# Output of a DFT surrogate

[ML-r2SCAN with HSE06 band edges] InTaO3 (C2/m), N on O's site (remark: further charges may be stable): transition level ε(0/-) measured from the VBM = 0.4 eV